- Ga₀.₈₁₂₅Al₀.₁₈₇₅P/Al₀.₁₂₅Ga₀.₈₇₅As₀.₈₁₂₅P₀.₁₈₇₅ heterojunction, (001) orientation, at the in-plane lattice constant of Al₀.₆₂₅Ga₀.₃₇₅P: ML-HSE06+SOC (remark: this method failed a lab check) VBM of Al₀.₁₈₇₅Ga₀.₈₁₂₅P relative to Al₀.₁₂₅Ga₀.₈₇₅As₀.₈₁₂₅P₀.₁₈₇₅ -0.6 eV
- non-crystalline Sn₀.₅₄Si₀.₃₇Ga₀.₀₉O₁.₉₅₅: ML-r2SCAN (remark: a learned potential made the glass) static dielectric constant 10